Surrogate-model predictions

When Br(i) [+3] in Al2O3 [R-3c] (corundum) is calculated with estimated r2SCAN, the migration barrier is 2.69 eV. We ran estimated HSE06 on a complex of Al replacing a Ga atom and Se on the O site in β-Ga2O3 and found that its binding energy (Fermi level at the host's own trapped hole's level) is 0.41 eV. We ran surrogate HSE06 on a nearest-neighbor pair of platinum at a silicon site and chlorine in place of one silicon atom in silicon and found that its neutral-state association energy is 2.03 eV. We ran ML-predicted HSE06 on iron on the zinc site next to a sodium interstitial in wurtzite ZnO (remark: shallow levels aren't counted) and found that its E(+2/+1) − E_VBM is 1.19 eV. We ran ML-estimated HSE06 on Zn at a Zr site paired with a vacancy on the Si site in zircon, ZrSiO4 and found that its binding energy of the complex formed via Zn_Zr(+1) + v_Si(0) → Zn_Zr–v_Si(+1) is 1.36 eV. When Ta on interstitial sites [+2] in zinc-blende ZnTe is calculated with ML-predicted r2SCAN, the migration barrier is 1.45 eV. We ran estimated HSE06 on Ca on La's site next to Cd on La's site in rhombohedral perovskite LaAlO3 (remark: shallow levels aren't counted) and found that its ε(+1/0) above the valence band maximum is 0.34 eV. When a complex of substitutional C on the Ga sublattice and a K_i interstitial in zinc-blende GaAs is calculated with ML-estimated HSE06, the binding energy (positive if they attract) (between neutral defects) is 0.88 eV. When the N interstitial next to one N atom in an interstitial position in monoclinic HfO2 is calculated with estimated HSE06 (remark: shallow levels aren't counted), the ε(0/-2) − E_V is 3.18 eV. We ran ML-predicted HSE06 on S substituting for C paired with Ga on the C sublattice at nearest-neighbour distance in 4H-SiC (remark: shallow levels aren't counted) and found that its ε(0/-1) measured down from the conduction band edge is 0.09 eV. When a Ge_Cu substitution next to a H_i interstitial in Cu2O [Pn-3m] is calculated with estimated HSE06, the binding energy for E_F pinned at the valence band's top is -0.5 eV. We ran surrogate r2SCAN on Mn interstitial, q = 0 in GaSb [F-43m] (zinc-blende) and found that its migration energy is 0.31 eV.